Machine-learning estimates, not calculations

According to ML-predicted r²SCAN, interstitial vanadium diffusion in bixbyite scandia (q=+1) has a migration barrier of 1.83 eV.
At the ML-r2SCAN level, S in interstitial configuration in the +1 charge state in zinc-blende GaAs shows a migration enthalpy of 1.06 eV.
At the ML-r2SCAN level, N on Si moving with a neighbouring V_Si with charge +1 in 3C-SiC shows a kinetic barrier to long-range diffusion of 6.72 eV.
According to ML-r2SCAN, Re_B + V_B complex in charge state +1 in BAs (zinc-blende) has an activation energy for migration of 3.72 eV.
At the estimated HSE06 level, the Ru interstitial with charge +2 in LiTaO3 (rhombohedral) shows a hopping barrier for long-range diffusion of 2.26 eV.
At the estimated r2SCAN level, Ru in interstitial configuration carrying total charge +2 in ZnSe (space group F-43m) (zinc-blende) shows a hopping barrier for long-range diffusion of 0.92 eV.
According to surrogate r2SCAN, Co interstitial in the +1 charge state in YF3 (space group Pnma) (orthorhombic) has a migration barrier of 1.39 eV.
At the ML-r2SCAN level, Ta_Zr with a neighbouring V_Zr, q = -3 in tetragonal ZrO2 shows a migration barrier of 3.48 eV.
According to ML-r2SCAN, substitutional Nb on the Al sublattice diffusing with a Al vacancy, q = -1 in Al2O3 (space group C2/m) (θ-phase) has a migration barrier of 2.81 eV.
According to surrogate r2SCAN, interstitial P atoms with charge +1 in WS2 (bulk 2H) has a migration barrier of 1.01 eV.
According to surrogate HSE06, Au_i with charge +3 in HfSiO4 (space group I41/amd) (zircon-type) has a rate-limiting migration barrier of 0.99 eV.
At the ML-r2SCAN level, substitutional Ni on the Ge sublattice diffusing with a Ge vacancy in the -1 charge state in germanium shows a migration enthalpy of 0.81 eV.
According to estimated r2SCAN, interstitial Zn, q = 0 in ZrSiO4 (zircon-type) has a kinetic barrier to long-range diffusion of 0.34 eV.
At the ML-r2SCAN level, interstitial Be atoms carrying total charge +2 in C (diamond-cubic) shows a migration barrier of 1.19 eV.
At the ML-estimated r2SCAN level, the -1 state of S-site As with an adjacent S vacancy in ZnS (space group F-43m) (zinc-blende) shows an activation energy for migration of 2.69 eV.
According to ML-r2SCAN, Mn(Si) diffusing via V(Si) in CoSi2 (fluorite-type) has a kinetic barrier to long-range diffusion of 1.82 eV.
According to ML-estimated r2SCAN, Re(Sn) diffusing via V(Sn) in the -3 charge state in SnO2 (rutile) has a rate-limiting migration barrier of 3.61 eV.
According to ML-r2SCAN, the Pd interstitial [+2] in litharge-type SnO has a migration barrier of 0.96 eV.
At the ML-HSE06 level, Se migration by the interstitial mechanism in InGaZnO4 (space group P2/m) (ordered crystalline, charge 0) shows a rate-limiting migration barrier of 0.62 eV.
At the ML-estimated HSE06 level, the interstitial In atom in charge state +3 in Cu2O (cuprite) shows a rate-limiting migration barrier of 0.58 eV.
According to ML-HSE06, Pd(i)(+3) in rutile GeO2 has a diffusion barrier of 1.16 eV.
At the ML-estimated HSE06 level, N_O with a neighbouring V_O with charge -1 in ZnO (wurtzite) shows a hopping barrier for long-range diffusion of 2.92 eV.
According to ML-r2SCAN, Fe(W) diffusing via V(W) in W (bcc) has a migration energy of 1.87 eV.
According to surrogate HSE06, the Pd interstitial, q = +1 in InP (zinc-blende) has a migration enthalpy of 0.49 eV.
At the estimated r2SCAN level, interstitial Se atoms carrying total charge 0 in β-Si3N4 shows an energy barrier for diffusion (excluding formation) of 0.2 eV.
At the ML-estimated r2SCAN level, Na migration by the vacancy mechanism in GaSb (space group F-43m) (zinc-blende, on Ga's site, paired with a vacancy of Ga, charge +1) shows a migration barrier of 1.65 eV.
According to estimated HSE06, antimony migration by the interstitial mechanism in MgO (space group Fm-3m) (rock-salt, charge +1) has a migration barrier of 0.84 eV.
At the ML-r2SCAN level, the +4 state of Ni in interstitial configuration in In2O3 (space group Ia-3) (bixbyite) shows a migration barrier of 1.54 eV.
At the ML-r2SCAN level, substitutional S on the Ru sublattice diffusing with a Ru vacancy in Ru (hcp) shows a diffusion barrier of 1.7 eV.
According to surrogate HSE06, N substituting O and migrating via a O vacancy in the +1 charge state in HfO2 (polar orthorhombic) has a rate-limiting migration barrier of 1.44 eV.
According to surrogate HSE06, interstitial Cl atoms with charge +1 in bixbyite Y2O3 has an energy barrier for diffusion (excluding formation) of 1.75 eV.
At the estimated r2SCAN level, the interstitial Ni atom [+3] in rhombohedral LaAlO3 shows a migration barrier of 2.72 eV.